Estimated by a model fitted to DFT

{"formula": "zinc-blende GaAs", "sg": "F-43m", "case": "Sc on the Ga sublattice with one Ge atom in place of a host Ga atom as its nearest neighbour", "xc": "ML-HSE06", "binding energy (positive if they attract) (between neutral defects) [eV]": 0.01}
{"formula": "monoclinic ZrO2", "case": "complex of a single In atom replacing Zr and Sc substituting for Zr at nearest-neighbour separation", "xc": "ML-HSE06", "fixed-charge binding energy for In_Zr(0) + Sc_Zr(0) → In_Zr–Sc_Zr(0) [eV]": 1.02}
{"formula": "4H-SiC", "sg": "P63mc", "case": "nitrogen in place of one carbon atom beside arsenic at a carbon site", "xc": "surrogate HSE06", "binding energy with the Fermi level at the valence band's top [eV]": -0.39}
{"formula": "ZnTe", "sg": "F-43m", "case": "migration of interstitial Ga, zinc-blende, charge +1", "xc": "ML-r2SCAN", "hopping barrier for long-range diffusion [eV]": 0.98}
{"formula": "Cu2O", "sg": "Pn-3m", "case": "nearest-neighbor pair of Cl on the O site and C substituting for O", "xc": "ML-predicted HSE06", "stabilization energy of the pair in C_O(0) + Cl_O(+1) → C_O–Cl_O(+1) [eV]": 0.28}
{"formula": "α-Al2O3", "case": "N on O's site next to Ta on Al's site", "xc": "ML-estimated HSE06", "complex binding energy for total charge +5 [eV]": -2}
{"formula": "rock-salt MgO", "case": "Mg monovacancy with interstitial Ni as its nearest neighbour", "xc": "surrogate HSE06", "binding energy of the pair in charge state -2 [eV]": 1.01}
{"formula": "diamond cubic Si", "case": "complex of Ag in place of one Si atom and a F atom at an interstitial site", "xc": "estimated HSE06", "binding energy (positive if they attract) (Ag_Si(0) + F_i(+1) → Ag_Si–F_i(+1)) [eV]": 0.76}
{"formula": "zinc-blende ZnS", "case": "single Si atom replacing S in the first coordination shell of the Mn_Zn substitutional defect", "xc": "ML-HSE06", "remark": "shallow levels aren't counted", "ε(+2/+1) above the valence band maximum [eV]": 0.14}
{"formula": "HfO2", "case": "W in interstitial configuration in the +1 charge state, monoclinic", "xc": "estimated r2SCAN", "migration barrier [eV]": 2.98}
{"formula": "β-Si3N4", "sg": "P63/m", "case": "first-neighbour pair formed by a single Al atom replacing Si and the Na-on-Si substitution", "xc": "ML-HSE06", "remark": "shallow levels aren't counted", "position of the +1/0 level above the VBM [eV]": 0.29}
{"formula": "h-BN", "case": "complex of a Cu atom occupying a B site and a Sc_B substitution", "xc": "surrogate HSE06", "binding energy, neutral complex from neutral partners [eV]": 1.06}